Learned estimates of DFT results for real and hypothetical materials (not first-principles results).

Within ML-r2SCAN, Fe3Pr5Sc2 [I2_13] is found to have a reflectance (λ = 650 nm) of 57.8 %.
Within ML-r²SCAN+rVV10 shifted to the HSE06 gap, C3H4N4 [P-1] is found to have a long-wavelength refractive index of 1.85.
Eu4Mn [I4_1/amd] was studied in ML-r2SCAN, where its transport spin polarisation equals -6 %.
Within ML-r²SCAN + spin-orbit coupling, ordered CdSnAs0.5P1.5 [C2] is found to have a spin-splitting coefficient αCB of 0.3745 eV Å.
Within ML-r2SCAN, Hf8Ni5Tc3 [Pm-3m] is found to have a magnetic energy difference ΔE = E_other − EFM (lowest-energy other order) of -2 meV per magnetic atom.
Pd6Te4Tm [P-6m2] was studied in ML-r2SCAN, where its atomization energy per atom with SOC equals 3.87 eV/atom.
AsBa2Bi2Sn2 [C2/m] was studied in ML-r²SCAN+rVV10, where its stiffness coefficient c33 equals 54 GPa.
Within ML-r2SCAN, O7Si2Tl2 [P4_12_12] is found to have a cohesive energy of 4.97 eV/atom.
Within ML-r2SCAN, AlCo7GeIrPd8 [C2/m] is found to have a transverse speed of sound of 2.50 km s⁻¹.
Within ML-HSE06 + spin-orbit coupling, an In0.25Ga0.75As0.125P0.875/InxAl1−xP (x = 0.6875) heterostructure, pseudomorphic on GaAs0.375Sb0.625(110) is found to have an estimated Eg(second layer) of 1.56 eV.
SrSnSe2 [C2/c] was studied in ML-r²SCAN+rVV10, where its stiffness coefficient c13 equals 29 GPa.
BiNa3O3 [I-43m] was studied in ML-r2SCAN, where its highest electromechanical coupling constant K² (thickness mode) equals 0.02 %.